Q: What does ML-r2SCAN+rVV10 give for amorphous Si52La33Hf15 oxynitride with 58% N (remark: a learned potential made the glass)?
A: The gravimetric density is 5.39 g/cc.

Q: What does ML-r²SCAN give for Nb39P61 glass (remark: a learned potential made the glass)?
A: The gravimetric density is 5.62 g/cc.

Q: What does ML-r2SCAN+rVV10 give for amorphous Al84Ba8Si8 oxide (remark: a learned potential made the glass)?
A: The gravimetric density is 3.31 g/cc.

Task: estimate the ML-r2SCAN+rVV10 result for 70.9Lu2O3·29.1HfO2 glass (remark: a learned potential made the glass).
Answer: gravimetric density 9.33 g/cc

Task: estimate the ML-r2SCAN+rVV10 result for Hf0.63Y0.19La0.18O1.232N0.389 glass (remark: a learned potential made the glass).
Answer: gravimetric density 8.14 g/cc

Task: estimate the ML-r2SCAN+rVV10 result for 39.9Y2O3-46.2SiO2-14CaO glass (mol%) (remark: a learned potential made the glass).
Answer: gravimetric density 4.20 g/cc

Task: estimate the ML-r2SCAN+rVV10 result for Si0.82B0.18O0.975N0.623 glass (remark: a learned potential made the glass).
Answer: gravimetric density 2.47 g/cc

Task: estimate the ML-r2SCAN+rVV10 result for amorphous Sn53K32In15 oxide (remark: a learned potential made the glass).
Answer: gravimetric density 5.44 g/cc

Task: estimate the ML-r2SCAN+rVV10 result for 89WO3·4.7In2O3·6.3ZnO glass (remark: a learned potential made the glass).
Answer: gravimetric density 5.52 g/cc

Task: estimate the ML-r2SCAN+rVV10 result for Ti52Te11Se31S6 glass (remark: a learned potential made the glass).
Answer: gravimetric density 4.92 g/cc

Q: What does ML-r2SCAN+rVV10 give for 55.4Bi2O3-23.2Al2O3-12.5MgO-8.9GeO2 glass (mol%) (remark: a learned potential made the glass)?
A: The gravimetric density is 7.08 g/cc.

Task: estimate the ML-r2SCAN+rVV10 result for As3Sb95B2 glass (remark: a learned potential made the glass).
Answer: gravimetric density 5.98 g/cc

Q: What does ML-r2SCAN+rVV10 give for amorphous Ga83B14Mo3 oxide (remark: a learned potential made the glass)?
A: The gravimetric density is 4.85 g/cc.

Q: What does ML-r2SCAN+rVV10 give for amorphous Al51Si49 oxynitride with 28% N (remark: a learned potential made the glass)?
A: The gravimetric density is 2.89 g/cc.

Q: What does ML-r2SCAN+rVV10 give for amorphous Sb36Ag26As38 (remark: a learned potential made the glass)?
A: The gravimetric density is 6.72 g/cc.

Q: What does ML-r2SCAN+rVV10 give for amorphous Ca53Hf40Fe7 oxynitride with 32% N (remark: a learned potential made the glass)?
A: The gravimetric density is 5.88 g/cc.

Q: What does ML-r2SCAN+rVV10 give for amorphous Ti77Ca23 oxynitride with 40% N (remark: a learned potential made the glass)?
A: The gravimetric density is 3.83 g/cc.

Task: estimate the ML-r2SCAN+rVV10 result for amorphous Lu32Nb29Zr28Bi11 oxide (remark: a learned potential made the glass).
Answer: gravimetric density 6.76 g/cc

Q: What does ML-r²SCAN give for non-crystalline Ni63Mo25Hf12 (remark: a learned potential made the glass)?
A: The gravimetric density is 10.55 g/cc.

Q: What does ML-r²SCAN give for non-crystalline Fe75Hf6B19 (remark: a learned potential made the glass)?
A: The gravimetric density is 8.14 g/cc.

Q: What does ML-r²SCAN give for non-crystalline Ni68Al22Nb7Ta3 (remark: a learned potential made the glass)?
A: The gravimetric density is 8.04 g/cc.

Task: estimate the ML-r2SCAN+rVV10 result for Mg30Ag29Te41 glass (remark: a learned potential made the glass).
Answer: gravimetric density 5.68 g/cc

Task: estimate the ML-r²SCAN result for non-crystalline Fe68Ta8B21C3 (remark: a learned potential made the glass).
Answer: gravimetric density 8.53 g/cc

Task: estimate the ML-r2SCAN+rVV10 result for amorphous Hf46Y44Sr10 oxide (remark: a learned potential made the glass).
Answer: gravimetric density 7.08 g/cc

Task: estimate the ML-r²SCAN result for non-crystalline Co58Fe23La15Ta4 (remark: a learned potential made the glass).
Answer: gravimetric density 8.19 g/cc

Task: estimate the ML-r²SCAN result for non-crystalline Fe59Ta10B31 (remark: a learned potential made the glass).
Answer: gravimetric density 8.76 g/cc

Task: estimate the ML-r2SCAN+rVV10 result for 55SiO2·45ZrO2 glass (remark: a learned potential made the glass).
Answer: gravimetric density 3.58 g/cc

Q: What does ML-r2SCAN+rVV10 give for 49GeO2-22MgO-21ZnO-8SnO2 glass (mol%) (remark: a learned potential made the glass)?
A: The gravimetric density is 4.64 g/cc.

Task: estimate the ML-r²SCAN result for W47Hf10B43 glass (remark: a learned potential made the glass).
Answer: gravimetric density 14.76 g/cc

Task: estimate the ML-r2SCAN+rVV10 result for Ge40Si22S38 glass (remark: a learned potential made the glass).
Answer: gravimetric density 3.26 g/cc

Q: What does ML-r2SCAN+rVV10 give for Si0.55Ca0.45O1.287N0.175 glass (remark: a learned potential made the glass)?
A: The gravimetric density is 2.82 g/cc.

Task: estimate the ML-r2SCAN+rVV10 result for amorphous In72Sn21Al7 oxide (remark: a learned potential made the glass).
Answer: gravimetric density 6.63 g/cc